Sc8Zr [No. 113] / ML-DFT (r2SCAN) / formation enthalpy 0.06 eV/atom
CuZn13 [No. 226] / ML-DFT (r2SCAN) / formation enthalpy -0.03 eV/atom
O10TiV2W [No. 75] / ML-r2SCAN+U / formation enthalpy -2.49 eV/atom
Co4MnSn6 [No. 1] / ML-DFT (r2SCAN) / formation enthalpy 0.06 eV/atom
Lu2O12Te3 [No. 60] / ML-DFT (r2SCAN) / formation enthalpy -1.85 eV/atom
Ba2Nd2O7 [Fd-3m] / ML-DFT (r2SCAN) / formation enthalpy -2.67 eV/atom
Al4PbS4Se4Sn [No. 9] / ML-hybrid DFT (HSE06) / formation enthalpy -0.93 eV/atom
F6NiPt [No. 148] / ML-r2SCAN+U / formation enthalpy -1.84 eV/atom
LaV2RuBr6Cl6 [P1] / ML-r2SCAN+U+rVV10 / formation enthalpy -1.39 eV/atom
PdScSn2 [No. 139] / ML-DFT (r2SCAN) / formation enthalpy -0.59 eV/atom
CrFeGaIr [No. 47] / ML-DFT (r2SCAN) / formation enthalpy -0.21 eV/atom
B6Cr2Zr [No. 191] / ML-DFT (r2SCAN) / formation enthalpy -0.58 eV/atom
GaMnPtV [No. 216] / ML-DFT (r2SCAN) / formation enthalpy -0.53 eV/atom
ordered MgSn0.0625Ge0.5Si0.4375N2 [No. 8] / ML-r2SCANh / formation enthalpy -0.94 eV/atom
K2BaNiBi3 [P1] / ML-r2SCAN+rVV10 / formation enthalpy -0.49 eV/atom
ScFe3As4O16 [C2/c] / ML-r2SCAN+U / formation enthalpy -1.79 eV/atom
Sb4Ni7Ga6 [Im-3m] / ML-DFT (r2SCAN) / formation enthalpy -0.17 eV/atom
Hg3O12SrTi4 [No. 115] / ML-DFT (r2SCAN) / formation enthalpy -2.45 eV/atom
ScAg3Sn2 [Cmcm] / ML-r2SCAN+rVV10 / formation enthalpy -0.18 eV/atom
AlGeZr2 [No. 11] / ML-DFT (r2SCAN) / formation enthalpy -0.76 eV/atom
FLaMgO4Si [No. 15] / ML-r2SCAN+rVV10 / formation enthalpy -3.54 eV/atom
CuFNO3 [No. 2] / ML-r2SCAN+U+rVV10 / formation enthalpy -0.73 eV/atom
NiPd2Si [No. 63] / ML-DFT (r2SCAN) / formation enthalpy -0.47 eV/atom
Ag5Mo3O3Se6Zn [No. 8] / ML-DFT (r2SCAN) / formation enthalpy -0.74 eV/atom